# A fitted model's guesses for known or invented materials (not first-principles results)

Calculations on an In0.1875Ga0.8125As0.5625P0.4375/Al0.875Ga0.125As0.6875Sb0.3125 heterostructure, coherently strained to (001)-oriented InP with ML-HSE06 + spin-orbit coupling (remark: this method failed a lab check) yield an electron barrier from the first layer into the second of 0.50 eV.
Calculations on a GaSb/In0.5Al0.5As0.875Sb0.125 heterostructure, coherently strained to (001)-oriented GaAs with ML-HSE06 + spin-orbit coupling (remark: this method failed a lab check) yield an electron barrier from the first layer into the second of -0.12 eV.
With ML-HSE06 + spin-orbit coupling, we obtain for an In0.0625Al0.5Ga0.4375N/In0.3125Al0.6875N heterostructure, coherently strained to (0001)-oriented GaN (remark: this method failed a lab check) an electron barrier from the first layer into the second of -0.59 eV.
With ML-HSE06 + spin-orbit coupling, we obtain for Hg0.625Mg0.375Se0.125Te0.875/CdTe on Cd0.4375Mg0.5625Te(001) (remark: this method failed a lab check) an electron barrier from the first layer into the second of 0.54 eV.
Calculations on a Zn0.3125Cd0.6875Se/Al0.5Ga0.5As0.25Sb0.75 heterostructure, coherently strained to (001)-oriented InP with ML-HSE06 + spin-orbit coupling (remark: this method failed a lab check) yield an electron barrier from the first layer into the second of 0.98 eV.
With ML-HSE06 + spin-orbit coupling, we obtain for a Ge/Si0.96875Sn0.03125 heterostructure, coherently strained to (001)-oriented Si (remark: this method failed a lab check) an electron barrier from the first layer into the second of -0.41 eV.
Calculations on Al0.9375Ga0.0625Sb/InSb0.625P0.375 on InAs(001) with ML-HSE06 + spin-orbit coupling (remark: this method failed a lab check) yield an electron barrier from the first layer into the second of -0.83 eV.
Calculations on an In0.375Ga0.625As/AlAs heterostructure, coherently strained to (001)-oriented GaAs with ML-HSE06 + spin-orbit coupling (remark: this method failed a lab check) yield an electron barrier from the first layer into the second of 0.44 eV.
With ML-HSE06 + spin-orbit coupling, we obtain for a MgS0.6875Se0.3125/Ge0.96875Sn0.03125 heterostructure, coherently strained to (001)-oriented InP (remark: this method failed a lab check) an electron barrier from the first layer into the second of -0.84 eV.
Calculations on a Hg0.625Zn0.375S/In0.5Ga0.5As0.875Sb0.125 heterostructure, coherently strained to (001)-oriented GaAs with ML-HSE06 + spin-orbit coupling (remark: this method failed a lab check) yield an electron barrier from the first layer into the second of 0.52 eV.
With ML-HSE06 + spin-orbit coupling, we obtain for AlAs0.5625Sb0.4375/In0.5Al0.5As0.75Sb0.25 on InP(001) (remark: this method failed a lab check) an electron barrier from the first layer into the second of -0.28 eV.
Calculations on an In0.0625Al0.8125Ga0.125N/Al0.9375Ga0.0625N heterostructure, coherently strained to (10−10)-oriented AlN with ML-HSE06 + spin-orbit coupling (remark: this method failed a lab check) yield an electron barrier from the first layer into the second of 0.48 eV.